Estimates from a network trained on simulations for materials that may not exist (not simulated directly):

ML-r2SCAN+rVV10 run on MgO32Sn7Ti12(001) (Cm) finished: specific surface energy = 0.29 J/m²
ML-r²SCAN run on Br4CdNa2Zn(101) (I-42m) finished: specific surface energy = 0.09 J/m²